# Neural-network predictions for real and hypothetical materials (not simulated directly)

At the ML-r2SCAN+rVV10 with HSE06 band edges level, CaWO4(001) (I4_1/a) covered by BN(0001) (P6_3/mmc) shows a valence offset (film less substrate) of 1.9 eV.
According to ML-r2SCAN+rVV10, amorphous 65.5HfO2·14.9La2O3·19.5TiO2 (remark: a learned potential made the glass) has a formation energy of -3.7 eV/atom.
At the ML-r²SCAN level, one lithium and one titanium atom with their lattice sites swapped in cubic Ti4Li2O in Fd-3m (charge: 0) shows an energy to exchange two nearby atoms of 0.8 eV.
According to ML-r2SCAN+rVV10 with HSE06 band edges, P63/mmc K3As(0001) on R-3c Al2O3(11-23) has a valence offset (film less substrate) of 3.4 eV.
At the ML-r2SCAN+rVV10 with HSE06 band edges level, orthorhombic perovskite-structured CaZrO3(001) covered by Ni(111) shows an electron barrier of 1.9 eV.
According to ML-r2SCAN+rVV10 with HSE06 band edges, Nb(110) (Im-3m) deposited on Bi2S3(100) (Pnma) (remark: this method failed a lab check) has an electron barrier of 0.1 eV.
According to ML-r2SCAN with HSE06 band edges, chlorine incorporated on the oxygen sublattice in Zn2SiO4-II (in the growth that favours it most) (remark: further charges may be stable) has a formation energy with Fermi level in mid gap of 1.1 eV.
According to ML-r2SCAN+rVV10 with HSE06 band edges, ilmenite-structured ZnTiO3(0001) covered by Rh(001) has an electron barrier of 2.1 eV.
At the ML-r²SCAN level, the (10-11) surface of trigonal Be12GePd3Pt2 in P3 shows a surface energy of 1.7 J/m².
According to ML-r²SCAN, monoclinic Hf3Ti2Al4 in C2/m has a shear modulus of 74 GPa.
At the ML-r²SCAN level, the a-SiO2/a-HfO2 heterostructure with a ternary oxide interlayer of 50 cation% Ca and 50 cation% Sc (remark: a learned potential made the glass; this method failed a lab check; the HfO2 is largely crystalline) shows a threshold shift of -0.52 V.
According to ML-HSE06, orthorhombic Li2FeO2 in Ibca has a predicted band gap of 2.9 eV.